Output of a DFT surrogate for materials that may not exist:

We ran ML-r2SCAN+rVV10 on the (100) surface of Na3Cd4VS8 (P-4) and found that its surface energy γ is 0.46 J/m^2.